Calculated results with some random noise added

approximate HSE06 hybrid DFT predicts that the oxygen–magnesium complex (OC–MgSi) in 4H-silicon carbide has a transition level above valence band (+1/0) of 0.28 eV. approximate HSE06 hybrid DFT predicts that Ca on Al's site next to S on N's site in wurtzite AlN (P63mc) (remark: at or just beyond a band edge in HSE06) has a transition level above valence band (0/-1) of 5.81 eV. approximate HSE06 hybrid DFT gives Sn on Hf's site next to Ti on Hf's site in monoclinic HfO2 (P21/c) a transition level above valence band (0/-1) of 3.69 eV. approximate HSE06 hybrid DFT predicts that Te on Si's site next to Zn on Si's site in diamond cubic Si (Fd-3m) has a transition level above valence band (+1/0) of 0.24 eV.